Machine-learning estimates, not calculations

crystal	functional	remark	work of separation [J/m²]
film of Ca(111) on Ta2Si(101) (CuAl2 type)	surrogate r²SCAN+rVV10	this method has passed no lab check, and failed one on pairs that react	2
Cmcm LaRh(010) on Fm-3m Cu(111)	surrogate r²SCAN+rVV10	-	2.3
perovskite Ti3AlC(100)/cubic ScAs(100) stack	surrogate r²SCAN+rVV10	-	2
cubic YB12(111)/fcc Cu(111) stack	surrogate r²SCAN+rVV10	-	4